# ML estimates for possibly hypothetical materials

ML-r2SCAN meta-GGA gives Y3Ni2Ga2 (Pbcm) a shear modulus of 38 GPa.
ML-HSE06 with spin–orbit coupling predicts that the interface of InAsSb (Sb content 12.5%) with InAlP (In content 75%) grown on In0.875Al0.125As(001) (remark: this method failed a lab check) has an electron barrier from the first layer into the second of 0.8 eV.
ML-r²SCAN+rVV10 predicts that KYS2(0001)/Cu2ZnSnS4(001) (remark: this method failed a lab check) has a work of separation of 0.6 J/m².
ML-r²SCAN, from the Fermi surface gives ordered Ca2Al0.5In0.5 (C2/c) a mean plasma frequency of 2.4 eV.
ML-r2SCAN meta-GGA predicts that amorphous Ga70Al30 oxide (remark: a learned potential made the glass) has a formation energy of -2.5 eV/atom.
ML-r²SCAN+rVV10 gives Nb2Se(100)/BaTe(100) (remark: this method failed a lab check) a work of separation of 0.7 J/m².
ML-HSE06 with spin–orbit coupling predicts that the interface of GaSb with AlAsSb (Sb content 75%) grown on Ge(110) (remark: this method failed a lab check) has an electron barrier from the first layer into the second of -0.1 eV.
ML-r²SCAN+rVV10 predicts that Ca2SnO4 (P4122) has an estimated band gap of 3.7 eV.